Machine-learning estimates, not calculations

Compound & Symmetry & System & Theory & Result \\
\hline
sinoite (Si2N2O) & - & complex of a single Si vacancy and a single Cl atom replacing N at nearest-neighbour separation & ML-HSE06 & complex binding energy for total charge -4 3.05 eV \\
monoclinic ZrO2 & - & complex of an In_Zr substitution and antimony replacing a zirconium atom & estimated HSE06 & pair binding energy at total charge -2 -0.04 eV \\
c-BAs & - & extra Ni atom between lattice sites paired with one I atom in place of a host As atom at nearest-neighbour distance & estimated HSE06 & binding energy (positive if they attract) (Fermi level at the valence band's top) -0.07 eV \\
bixbyite In2O3 & - & N_O-P_O complex & estimated HSE06 & binding energy (Fermi level at mid-gap) 2.59 eV \\
baddeleyite-type HfO2 & - & single Be atom replacing Hf in the first coordination shell of the Cu_i defect & ML-estimated HSE06 & Fermi-level-dependent binding energy at the conduction band's bottom 0.76 eV \\
Hf0.5Zr0.5O2 in hafnia's polar orthorhombic form, with Hf and Zr in alternate (001) planes & - & Mn on Hf's site next to a vacancy of Hf & ML-HSE06 & binding energy (positive if they attract) (Mn_Hf(-1) + v_Hf(-4) → Mn_Hf–v_Hf(-5)) -0.26 eV \\
hexagonal GaN & - & extra Ga atom between lattice sites and a single Y atom replacing Ga side by side & surrogate HSE06 & binding energy (positive if they attract) (between neutral defects) 0.36 eV \\
zinc-blende CdTe & F-43m & Mo-on-Cd substitution in the first coordination shell of Sn on the Cd sublattice & ML-HSE06 & pair binding energy (Mo_Cd(0) + Sn_Cd(+2) → Mo_Cd–Sn_Cd(+2)) 0.12 eV \\